Approximate values from a learned model (not calculations).

| Formula | Symmetry | System | Method | Remark | Result |
|---|---|---|---|---|---|
| melt-quenched amorphous Al–Si–La–O–N (20.75 at.% Al, 17.62 at.% Si, 0.78 at.% La, 47.46 at.% O and 13.39 at.% N) | - | - | ML-r²SCAN | a learned potential made the glass | formation energy per atom -2.57 eV/atom |
| Zn<sub>4</sub>As<sub>2</sub>O<sub>9</sub> | P-1, triclinic | - | ML-r²SCAN | without LO-TO splitting | highest optical phonon frequency at Γ 875 cm⁻¹ |
| crystalline Ti<sub>3</sub>Hf on an Al<sub>2</sub>O<sub>3</sub> substrate | - | - | ML-r²SCAN | a learned potential made the glass | unrelaxed work of separation 4.31 J m⁻² |
| Ti2Nb2GaCu4SiGe2 | C2/m | (101) surface | ML-r²SCAN | - | surface energy γ 1.92 J m⁻² |
| Ce<sub>3</sub>Ni<sub>2</sub>Si<sub>8</sub> | Cmmm, orthorhombic | - | ML-r²SCAN | - | B<sub>0</sub> 107 GPa |
| NbSe<sub>2</sub>–1L-MoSSe (Se side down) interface | - | - | ML-r2SCAN+rVV10 | - | unrelaxed work of separation W<sub>sep</sub> 0.32 J m⁻² |
| (001) Zr<sub>2</sub>Ta<sub>2</sub>W<sub>3</sub>Rh<sub>2</sub> surface | I4/mmm, tetragonal | - | ML-r2SCAN+rVV10 | - | WF 3.91 eV |
| germanium(IV) sulfide (GeS<sub>2</sub>) | P4<sub>2</sub>/nmc, tetragonal | substitutional Ba on the Ge site (BaGe) | ML-HSE06 | further charges may be stable | charge-state transition level (0/-) referenced to the VBM 0.75 eV |